Mg2Zr3Ta4Ga3Pd9 (I4/mmm)
functional: ML-r²SCAN
reflectivity at 633 nm: 54.3 %

Y3Cu2Ga9 (Immm)
functional: ML-r²SCAN
reflectivity at 633 nm: 59.4 %

Sc2Se (Pnma, orthorhombic)
functional: ML-r²SCAN
reflectivity at 633 nm: 45.9 %

Hg3Os4Zr6 (I4/mmm, tetragonal)
functional: ML-r²SCAN
reflectivity at 633 nm: 53.2 %